ML-DFT-r2SCAN gives orthorhombic Ba5 O13 Tc2 Te2 (Cmcm, No. 63) a bulk modulus of 86 GPa.

ML-DFT-r2SCAN predicts that Mn2CoGe (Pmmm) has a bulk modulus of 115 GPa.